Compound; Symmetry; Theory; Remark; Result
melt-quenched amorphous AsTe (atomic ratio As:Te = 55:45); -; ML-r2SCAN+D3; a learned potential made the glass; energy of formation per atom 0.12 eV/atom
amorphous Si89Fe11 oxynitride with 78% N; -; ML-r2SCAN+rVV10; a learned potential made the glass; density ρ 3.16 g/cm^3
monoclinic TaV2O6; #7; ML-r2SCAN+U; -; conduction-band effective mass 5.2 m_e
cubic Sc2CuIn; #225; ML-r2SCAN; -; shear elastic modulus 39.9 GPa